{"compound": "amorphous Si25.6Mg17.8O31.7N24.9", "method": "ML-r2SCAN+rVV10", "remark": "a learned potential made the glass", "E [GPa]": 148}
{"compound": "amorphous antimony-tellurium-selenium (55 at.% Sb, 27 at.% Te and 18 at.% Se)", "method": "ML-r2SCAN+rVV10", "remark": "a learned potential made the glass", "E [GPa]": 23.7}
{"compound": "amorphous zirconium-silicon-boron-hydrogen (40 at.% Zr, 13 at.% Si, 10 at.% B and 37 at.% H, mass density 2.545 g cm⁻³)", "method": "ML-r2SCAN+rVV10", "remark": "a learned potential made the glass", "E [GPa]": 155}
{"compound": "amorphous titanium-tantalum-molybdenum-tungsten (72 at.% Ti, 14 at.% Ta, 9 at.% Mo and 5 at.% W)", "method": "ML-r2SCAN", "remark": "a learned potential made the glass; the modulus is about 15% above a fully relaxed glass's", "E [GPa]": 95}
{"compound": "amorphous Al35.8Ge3.5O60.7", "method": "ML-r2SCAN+rVV10", "remark": "a learned potential made the glass", "E [GPa]": 159}
{"compound": "amorphous La30.8Al7.5Ta1.2O60.5", "method": "ML-r2SCAN+rVV10", "remark": "a learned potential made the glass", "E [GPa]": 84}
{"compound": "amorphous germanium-antimony-tellurium-sulfur (26 at.% Ge, 23 at.% Sb, 28 at.% Te and 23 at.% S)", "method": "ML-r2SCAN+rVV10", "remark": "a learned potential made the glass", "E [GPa]": 25.3}
{"compound": "amorphous Sn23.4Zn6.4Si5.7O64.5", "method": "ML-r2SCAN+rVV10", "remark": "a learned potential made the glass", "E [GPa]": 111}
{"compound": "amorphous Mg22.4B20Sr5.2O41.9N10.5", "method": "ML-r2SCAN+rVV10", "remark": "a learned potential made the glass", "E [GPa]": 85}
{"compound": "amorphous Ga73Zr27 oxynitride with 50% N", "method": "ML-r2SCAN+rVV10", "remark": "a learned potential made the glass", "E [GPa]": 133}
{"compound": "amorphous Si21.4Bi10.9Ti2.8O64.9", "method": "ML-r2SCAN+rVV10", "remark": "a learned potential made the glass", "E [GPa]": 58}
{"compound": "amorphous (HfO2)0.798(ZrO2)0.104(Sc2O3)0.036(TiO2)0.062", "method": "ML-r2SCAN+rVV10", "remark": "a learned potential made the glass", "E [GPa]": 147}
{"compound": "amorphous Sn23.2Si6.1In4.8O65.9", "method": "ML-r2SCAN+rVV10", "remark": "a learned potential made the glass", "E [GPa]": 110}
{"compound": "amorphous Ti76Se24 oxide", "method": "ML-r2SCAN+rVV10", "remark": "a learned potential made the glass", "E [GPa]": 86}
{"compound": "amorphous cobalt-iron-niobium (66 at.% Co, 26 at.% Fe and 8 at.% Nb)", "method": "ML-r2SCAN", "remark": "a learned potential made the glass; the modulus is about 15% above a fully relaxed glass's", "E [GPa]": 160}
{"compound": "amorphous calcium-magnesium-lanthanum (78 at.% Ca, 19 at.% Mg and 3 at.% La)", "method": "ML-r2SCAN", "remark": "a learned potential made the glass; the modulus is about 15% above a fully relaxed glass's", "E [GPa]": 18.4}